Estimates, from a fitted model

Columns: ML-estimated fundamental gap [eV]; ML-estimated room-temperature thermal conductivity [W/(m K)]; ML-estimated bulk modulus K [GPa]
Cs2NdO3 = 3.5, 1.2, 49
InP$_2$Se$_4$I [C2/m, no. 12] = 1.8, 0.9, 22
K4MoO5 = 3.4, 1.6, 36
La$_{0.95}$Pr$_{0.05}$PS = 1.2, 1.7, 76
In1.89Ga0.11HgSe4 = 1.4, 1.1, 34
LiNbO$_{2.67}$S$_{0.33}$ = 2.6, 2.5, 100
Cs$_2$BiAgI$_{2.56}$Br$_{3.44}$ [Fm-3m, no. 225] = 2.1, 0.31, 22
KIn3Te5 = 1.4, 0.65, 16
HgSi$_2$ = 0.65, 18, 65
Cs$_{1.8}$Rb$_{0.2}$Ti$_2$O$_5$ = 4.0, 1.4, 55
CaGaAlSe$_{3.7}$Te$_{0.3}$ = 2.8, 0.9, 37
Bi$_{0.94}$Na$_{0.06}$FeO$_3$ = 2.2, 3.3, 110
Bi$_{0.82}$In$_{1.18}$Se$_3$ = 0.9, 0.59, 36
GaMnO(PO$_4$) = 4.6, 2.8, 90
Ca0.95Co0.05O = 4.7, 9, 120
As$_{0.06}$P$_{0.94}$ = 0.47, 10, 25